Estimated by a model fitted to DFT

β-Si3N4 [P63/m], Ag on Si's site next to a vacancy of N by ML-HSE06 hybrid DFT (remark: shallow levels aren't counted) → acceptor level (−1/0) above Ev 1.95 eV
bixbyite yttrium oxide, molybdenum-zinc pair (Mo_Y–Zn_Y) by ML-estimated HSE06 hybrid DFT (remark: shallow levels aren't counted) → double acceptor level (−2/−1) above Ev 5.07 eV
baddeleyite-type hafnium oxide, copper-sodium pair (Cu_i–Na_i) by ML-predicted HSE06 hybrid DFT (remark: shallow levels aren't counted) → acceptor level (−1/0) above Ev 5.66 eV
sapphire (alumina), iron-copper pair (Fe_Al–Cu_i) by estimated HSE06 hybrid DFT (remark: shallow levels aren't counted) → triple donor level (+2/+3) above Ev 0.57 eV
α-quartz SiO2 [P3221], As on Si's site next to Cu on Si's site by ML-estimated HSE06 hybrid DFT (remark: shallow levels aren't counted) → donor level (0/+1) above Ev 0.79 eV
zinc-blende SiGe [F-43m], Ga on Si's site next to N on Si's site, an ordered alloy by ML-estimated HSE06 hybrid DFT (remark: shallow levels aren't counted) → double acceptor level (−2/−1) above Ev 1.01 eV
monoclinic HZO (HfZrO4) [Pc], scandium-tungsten pair (Sc_Hf–W_Hf), chemically ordered alloy by ML-estimated HSE06 hybrid DFT (remark: shallow levels aren't counted) → double donor level (+1/+2) above Ev 0.42 eV
cassiterite (tin dioxide), lanthanum-vacancy pair (La_Sn–V_O) by surrogate HSE06 hybrid DFT (remark: shallow levels aren't counted) → double donor level (+1/+2) above Ev 0.17 eV
B1 magnesium oxide, iodine-carbon pair (I_O–C_i) by ML-predicted HSE06 hybrid DFT (remark: shallow levels aren't counted) → donor level (0/+1) above Ev 4.21 eV
monoclinic zirconia [P21/c], germanium-silicon pair (Ge_Zr–Si_Zr) by ML-estimated HSE06 hybrid DFT (remark: shallow levels aren't counted) → double donor level (+1/+2) above Ev 0.35 eV
HfSiO4 [I41/amd], N on O's site next to interstitial Be by estimated HSE06 hybrid DFT (remark: shallow levels aren't counted) → double donor level (+1/+2) above Ev 0.82 eV
cubic diamond (carbon), magnesium-tellurium pair (Mg_C–Te_C) by surrogate HSE06 hybrid DFT (remark: shallow levels aren't counted) → acceptor level (−1/0) above Ev 4.41 eV
romarchite (tin monoxide), yttrium-chlorine pair (Y_Sn–Cl_i) by ML-HSE06 hybrid DFT (remark: shallow levels aren't counted) → transition level (0/+2) above Ev 0.18 eV
diamond cubic silicon, zinc-manganese pair (Zn_Si–Mn_i) by ML-estimated HSE06 hybrid DFT (remark: shallow levels aren't counted) → acceptor level (−1/0) above Ev 1.13 eV
h-boron nitride, indium-for-boron substitution adjacent to vanadium at an interstitial site by estimated HSE06 hybrid DFT (remark: shallow levels aren't counted) → acceptor level (−1/0) above Ev 4.42 eV